Formula & Space group & Case & Method & Remark & Result \\
\hline
orthorhombic Y8HfZr3Ge4Te24 & Pmn2_1 & - & ML-r2SCAN+rVV10 & - & estimated band gap 0.29 eV \\
Cs2NaS & P63/mmc & Cs and Na on each other's sites, charge: 0 & ML-r²SCAN & - & site-exchange energy for two neighboring atoms 0.52 eV \\
hexagonal Y4As2Se3 & P6_3/mmc & fluorine at the selenium position, defect formation energy minimized over growth conditions & ML-r2SCAN+rVV10 with HSE06 band edges & further charges may be stable & defect formation energy at mid-gap 0.37 eV \\
triclinic C6H7NO6S2 & P-1 & - & ML-r2SCAN+rVV10 & - & bulk modulus B_0 16.3 GPa \\
tetragonal NbCo2Cu & P4/mmm & - & ML-r²SCAN & - & ω_p 2.72 eV \\
monoclinic Sr3InAlO6 & P2_1 & at T = 300 K & ML-r²SCAN & - & k_L (no isotope scattering) 3.01 W/m-K \\
amorphous Sc20Te80 & - & - & ML-r2SCAN with HSE06's shift & a learned potential made the glass; this method failed a lab check & estimated E_g (Tauc) 0.84 eV \\
SiGe (Ge fraction 0.71875)–SiGe (Ge fraction 0.375) heterointerface, pseudomorphic on Si0.25Ge0.75(001) & - & - & ML-HSE06 + SOC & this method failed a lab check & valence band step from Si0.625Ge0.375 to Si0.28125Ge0.71875 0.19 eV \\
monoclinic BaScBi2Te3Se6 & C2 & - & ML-r2SCAN+rVV10 & - & shear modulus G 14.6 GPa \\
hexagonal Cr4GeC2S & P-6m2 & - & ML-r²SCAN & - & shear modulus G 85 GPa \\
tetragonal BaSnTeSe & P4/nmm & tellurium-on-tin antisite defect & ML-r2SCAN with HSE06 band edges & further charges may be stable & acceptor ionization energy (0/1−) 0.54 eV \\
InGaAs (In fraction 0.4375)–InAs heterointerface, pseudomorphic on In0.25Al0.75As(001) & - & - & ML-HSE06 + SOC & this method failed a lab check & conduction band step from In0.4375Ga0.5625As to InAs -0.23 eV \\
Ni3Si(111) deposited on ScAl3N4(010) [wurtzite (11-20)] & - & - & ML-r2SCAN+rVV10 with HSE06 band edges & this method failed a lab check & Schottky barrier Φ_n 2.47 eV \\
amorphous Si38Al29Hf21La12 oxynitride with 30% N & - & - & ML-r2SCAN+rVV10 & a learned potential made the glass & modulus of elasticity in tension 129 GPa \\
bilayer Nb3WSe8 & - & - & ML-r2SCAN+rVV10 & this method failed a lab check & interlayer separation energy 0.371 J m-2 \\
Nb3Pt(110) on top of SiC(110) (F-43m) & - & - & ML-r2SCAN+rVV10 & this method failed a lab check & work of interfacial separation 4.36 J m-2 \\
tetragonal KNaY2Zr2O8 & P-42_1m & - & ML-r²SCAN & - & electron band mass 0.75 m₀ \\
1L Bi2Se3/WSi2(110) interface & - & - & ML-r2SCAN+rVV10 & - & ideal work of separation (unrelaxed) 1.46 J m-2 \\
cubic barium selenide & Fm-3m & bromine at the selenium position & ML-r2SCAN+rVV10 with HSE06 band edges & further charges may be stable & (1+/0) level relative to the valence band maximum 2.76 eV \\
a-Hg0.7Mg0.3O on a GaN substrate & - & - & ML-r2SCAN with hybrid band edges & a learned potential made the glass; this method failed a lab check & conduction band offset (Hg0.7Mg0.3O1 relative to GaN) -0.69 eV \\
monoclinic Rb3Ho(VO4)2(100) surface & P2_1/m & from the bulk band edges & ML-HSE & 4f levels left out & E_vac − E_VBM 5.72 eV \\
orthorhombic Mg3Zr2O7 & Cmc2_1 & - & ML-r²SCAN & - & electronic contribution to the dielectric constant from r2SCAN 3.92 \\
CuAu(101) deposited on hexagonal GaN(11-20) & - & - & ML-r2SCAN+rVV10 with HSE06 band edges & this method failed a lab check & Schottky barrier Φ_n 1.31 eV \\
amorphous Si44Ta32Y12Ti12 oxynitride with 31% N & - & - & an ML model of a learned potential & - & mass density ρ_m 4.95 g/cm³ \\
monoclinic RbSc3Se3(001) surface & P2_1/m & - & ML-r²SCAN & - & work function φ 2.02 eV \\
a-S0.37Si0.32Nb0.31 & - & - & ML-r2SCAN+rVV10 & a learned potential made the glass & material density 4.39 g/cm³ \\
1L WSSe (S side down)/TiN(100) interface & - & - & ML-r2SCAN+rVV10 & - & ideal work of separation (unrelaxed) 0.69 J m-2 \\
rhombohedral Mg3RhO6 & R-3 & - & ML-r²SCAN & - & bulk modulus B_0 142 GPa \\
orthorhombic CsCoBiPPd & Cmmm & - & ML-GGA-PBEsol & - & room-temperature resistivity 41.6 μΩ·cm \\
AgMg2AlO4 & Pmn21 & (010) surface & ML-r2SCAN+rVV10 & - & E_vac − E_VBM 5.42 eV \\
trigonal Zr4OF & P-3m1 & - & ML-r²SCAN & - & room-temperature resistivity 60 μΩ·cm \\
tetragonal Sr3Lu2O6(101) surface & I4/mmm & - & ML-r²SCAN & - & E_surf 0.81 J m-2 \\